{"compound": "RaMnS3", "space_group": "P63/mmc", "system": "(10-10) surface, from the bulk band edges", "method": "ML-r2SCAN+rVV10", "ionization energy [eV]": 4.1}
{"compound": "orthorhombic AgPtGaO4(013) slab", "space_group": "#74", "system": "from the bulk band edges", "method": "ML-HSE06 hybrid DFT", "ionization energy [eV]": 6.2}
{"compound": "orthorhombic Y6MoI10(231) slab", "space_group": "#46", "system": "from the bulk band edges", "method": "ML-HSE06 hybrid DFT", "ionization energy [eV]": 4.1}
{"compound": "hexagonal Li8SiO6(10-10) slab", "space_group": "#185", "system": "from the bulk band edges", "method": "ML-HSE06 hybrid DFT", "ionization energy [eV]": 5.6}
{"compound": "tetragonal ScVO4(001) slab", "space_group": "#88", "system": "from the bulk band edges", "method": "ML-HSE06 hybrid DFT", "ionization energy [eV]": 8.8}
{"compound": "monoclinic CuZr2O5(101) slab", "space_group": "#9", "system": "from the bulk band edges", "method": "ML-r2SCAN meta-GGA", "ionization energy [eV]": 5.9}
{"compound": "orthorhombic ordered Ba0.5Sr1.5CuO3(001) slab", "space_group": "#25", "system": "from the bulk band edges", "method": "ML-r2SCAN meta-GGA", "ionization energy [eV]": 2.3}
{"compound": "monoclinic Li4BiCoO6(130) slab", "space_group": "#5", "system": "from the bulk band edges", "method": "ML-r2SCAN+U", "ionization energy [eV]": 6.1}
{"compound": "monoclinic Fe3PoSe2O9(100) slab", "space_group": "#7", "system": "from the bulk band edges", "method": "ML-r2SCAN+U", "ionization energy [eV]": 5.5}
{"compound": "GaAlTeSe2", "space_group": "Cc", "system": "(11-1) surface, from the bulk band edges", "method": "ML-r2SCAN meta-GGA", "ionization energy [eV]": 5.8}
{"compound": "triclinic K7BeZn6H21(-121) slab", "space_group": "#1", "system": "from the bulk band edges", "method": "ML-HSE06 hybrid DFT", "ionization energy [eV]": 5.6}
{"compound": "tetragonal Ca3O(CO4)", "space_group": "#140", "system": "(101) facet, from the bulk band edges", "method": "ML-HSE06 hybrid DFT", "ionization energy [eV]": 6.2}
{"compound": "NiScAlS4", "space_group": "Cm", "system": "(001) surface, from the bulk band edges", "method": "ML-HSE06 hybrid DFT", "ionization energy [eV]": 6.3}
{"compound": "tetragonal AlC2P(102) slab", "space_group": "#122", "system": "from the bulk band edges", "method": "ML-HSE06 hybrid DFT", "ionization energy [eV]": 6.2}
{"compound": "In3Si5H4", "space_group": "P-3m1", "system": "(0001) surface, from the bulk band edges", "method": "ML-HSE06 hybrid DFT", "ionization energy [eV]": 4.5}
{"compound": "tetragonal C5H4CuO4(201) slab", "space_group": "#92", "system": "from the bulk band edges", "method": "ML-HSE06 hybrid DFT", "ionization energy [eV]": 7.5}
{"compound": "MgSiO3", "space_group": "R-3", "system": "(0001) surface, from the bulk band edges", "method": "ML-r2SCAN meta-GGA", "ionization energy [eV]": 5.5}
{"compound": "As2Te3", "space_group": "P21/c", "system": "(010) surface, from the bulk band edges", "method": "ML-HSE06 hybrid DFT", "ionization energy [eV]": 5.0}
{"compound": "orthorhombic Dy2US5(001) slab", "space_group": "#62", "system": "from the bulk band edges", "method": "ML-r2SCAN meta-GGA", "remark": "4f levels left out", "ionization energy [eV]": 5.4}
{"compound": "Ge2IrO6", "space_group": "C2/c", "system": "(24-1) surface, from the bulk band edges", "method": "ML-HSE06 hybrid DFT", "ionization energy [eV]": 7.7}
{"compound": "triclinic Ba5SiSn3Bi4Sb6(-115) slab", "space_group": "#2", "system": "from the bulk band edges", "method": "ML-r2SCAN+rVV10", "ionization energy [eV]": 4.0}
{"compound": "RbSiTe2", "space_group": "I-42d", "system": "(102) surface, from the bulk band edges", "method": "ML-r2SCAN+rVV10", "ionization energy [eV]": 4.6}
{"compound": "monoclinic Li2SeO3(001) slab", "space_group": "#15", "system": "from the bulk band edges", "method": "ML-r2SCAN+rVV10", "ionization energy [eV]": 6.1}
{"compound": "rhombohedral Sr2Ce7O16(01-12) slab", "space_group": "#148", "system": "from the bulk band edges", "method": "ML-HSE06 hybrid DFT", "ionization energy [eV]": 6.4}